| Formula | Space group | Method | Bulk modulus (K) [GPa] |
|---|---|---|---|
| V2Ni5Pt5 | C2/m, monoclinic | ML-r²SCAN | 239 |
| Ba15RuO17 | Pmm2 | ML-r2SCAN+rVV10 | 70 |
| InV4Ag5 | Cmcm, orthorhombic | ML-r²SCAN | 100 |
| Sc2Pd3In | P-3m1, trigonal | ML-r²SCAN | 127 |
| Ca2IrGaAs4 | Amm2 | ML-r²SCAN | 65 |
| ZrSeSI2 | P-1, triclinic | ML-r2SCAN+rVV10 | 17 |
| Er2CoGe2 | Pmm2 | ML-r²SCAN | 95 |
| Sc3AlN | Pm-3m, cubic | ML-r²SCAN | 116 |
| Sc3ZrCo4 | R-3m, rhombohedral | ML-r²SCAN | 112 |
| BaCa2MgPt | P4/mmm | ML-r²SCAN | 31 |
| Sr2SiRh | P21/m, monoclinic | ML-r²SCAN | 39 |
| NaSn4Rh2Au | P-62m, hexagonal | ML-r²SCAN | 85 |
| Mg5MnO4(GaO3)2 | Pmc21 | ML-r2SCAN+U | 170 |
| PuBr3-type NpBr3 | - | ML-r2SCAN+rVV10 | 25 |
| Sc3Al2Ge4Au27 | P4/mmm | ML-r²SCAN | 130 |
| Ti3Zn3Ir2O5 | P-3m1 | ML-r²SCAN | 189 |